Estimates, from a fitted model

Specification: ML-estimated band-gap energy of Mg1.5Co0.5SiO4, 4.86 eV
MgAg2GeS4 (Pc) | ML-estimated forbidden gap | 2.65 electron-volts
Property summary for K3LiS2O8: ML-estimated band-gap energy, 8.40 eV.
Product: InN0.5P0.5
ML-estimated bandgap: 0.8 eV